Machine-learning estimates, not calculations

AlN, Sc$_\text{Al}$–P$_\text{Al}$ | surrogate DFT-HSE06 (remark: shallow levels aren't counted) | (2+/0) level relative to the valence band maximum: 3.76 eV
monoclinic HfO$_2$ (P2$_1$/c), C$_\text{i}$–Se$_\text{O}$ | surrogate DFT-HSE06 (remark: shallow levels aren't counted) | (2+/0) level relative to the valence band maximum: 2.96 eV
cubic Y2O3 (Ia-3), interstitial Na next to interstitial vanadium (V, which isn't a vacancy) | ML-DFT-HSE06 (remark: shallow levels aren't counted) | (2+/1+) level relative to the valence band maximum: 4.21 eV
C (Fd-3m), Sc$_\text{C}$–Ge$_\text{C}$ | estimated DFT-HSE06 (remark: shallow levels aren't counted) | (0/1-) level relative to the valence band maximum: 3.52 eV
Si, F$_\text{Si}$–Al$_\text{Si}$ | ML-predicted DFT-HSE06 (remark: shallow levels aren't counted) | (1+/0) level relative to the valence band maximum: 0.62 eV
monoclinic Ga$_2$O$_3$, Hf$_\text{Ga}$–Fe$_\text{Ga}$ | ML-predicted DFT-HSE06 (remark: shallow levels aren't counted) | (1+/0) level relative to the valence band maximum: 3.24 eV
4H-SiC, Mn$_\text{i}$–Sn$_\text{Si}$ | estimated DFT-HSE06 (remark: shallow levels aren't counted) | (3+/2+) level relative to the valence band maximum: 0.14 eV
wurtzite ZnO (P63mc), C on O's site next to Fe on Zn's site | ML-estimated DFT-HSE06 (remark: shallow levels aren't counted) | (0/1-) level relative to the valence band maximum: 2.49 eV
quartz (SiO$_2$) (P3$_2$21), F$_\text{i}$–S$_\text{O}$ | ML-predicted DFT-HSE06 (remark: shallow levels aren't counted) | (2+/1+) level relative to the valence band maximum: 0.43 eV
sinoite (Si$_2$N$_2$O), O$_\text{i}$–B$_\text{Si}$ | ML-estimated DFT-HSE06 (remark: shallow levels aren't counted) | (0/1-) level relative to the valence band maximum: 1.9 eV
beta-Si$_3$N$_4$ (P6$_3$/m), K$_\text{i}$–Sr$_\text{Si}$ | surrogate DFT-HSE06 (remark: shallow levels aren't counted) | (0/1-) level relative to the valence band maximum: 1.62 eV
hexagonal BN, C$_\text{i}$–In$_\text{B}$ | surrogate DFT-HSE06 (remark: shallow levels aren't counted) | (1-/2-) level relative to the valence band maximum: 4.21 eV